Machine-learning estimates, not calculations

surrogate HSE06 run on HfO2 (space group Pca21), extra, interstitial oxygen atom beside oxygen substituting for hafnium (remark: shallow levels aren't counted) finished: ε(+1/0) above the valence band maximum = 1.26 eV
estimated HSE06 run on 4H-SiC, P on C's site next to Sc on C's site (remark: shallow levels aren't counted) finished: ε(+3/+2) − E_V = 0.2 eV